Task: estimate the ML-r2SCAN+rVV10 result for CrO2(100) on Ru7B3(0001).
Answer: contact potential 1.86 eV

Q: What does ML-r2SCAN+rVV10 give for Pt2Ge3(100) on Cu(110)?
A: The contact potential is 0.17 eV.

Task: estimate the ML-r2SCAN+rVV10 result for P6/mmm LaZn5(10-10) on I41md TaP(001).
Answer: contact potential -0.39 eV

Task: estimate the ML-r2SCAN+rVV10 result for ZrTe(10-10) on DyH2(111).
Answer: contact potential 1.73 eV